ML-DFT (r2SCAN) gives crystalline NbTa on an a-ZrO2 substrate, with 7 interfacial O atoms per nm² (remark: a learned potential made the glass) a rigid work of separation of 2.77 J/m².

ML-DFT (r2SCAN) gives Ta3Rh on an a-ZrO2 substrate, with 7 interfacial O atoms per nm² (remark: a learned potential made the glass) a rigid work of separation of 3.15 J/m².

ML-DFT (r2SCAN) predicts that AlV on an a-SiO2 substrate (remark: a learned potential made the glass) has a rigid work of separation of 0.73 J/m².

ML-DFT (r2SCAN) gives crystalline Hf3ZrC4 on an a-Al2O3 substrate (remark: a learned potential made the glass) a rigid work of separation of 1.49 J/m².

ML-DFT (r2SCAN) gives largely disordered Tl3Mg on an a-HfO2 substrate (remark: a learned potential made the glass) a rigid work of separation of 1.06 J/m².

ML-DFT (r2SCAN) predicts that AgCd on an a-Al2O3 substrate (remark: a learned potential made the glass) has a rigid work of separation of 0.53 J/m².

ML-DFT (r2SCAN) gives crystalline NbSc on an a-HfO2 substrate (remark: a learned potential made the glass) a rigid work of separation of 4.12 J/m².

ML-DFT (r2SCAN) gives AlPb on an a-ZrO2 substrate, with 4.5 interfacial O atoms per nm² (remark: a learned potential made the glass) a rigid work of separation of 3.03 J/m².

ML-DFT (r2SCAN) predicts that Co3Hf on amorphous HfO2 (remark: a learned potential made the glass) has a rigid work of separation of 3.04 J/m².

ML-DFT (r2SCAN) gives IrTl on an a-ZrO2 substrate (remark: a learned potential made the glass) a rigid work of separation of 0.32 J/m².

ML-DFT (r2SCAN) gives WPt on an a-SiO2 substrate (remark: a learned potential made the glass) a rigid work of separation of 0.77 J/m².

ML-DFT (r2SCAN) predicts that crystalline LuN on an a-Al2O3 substrate, with 4.5 interfacial O atoms per nm² (remark: a learned potential made the glass) has a rigid work of separation of 3.95 J/m².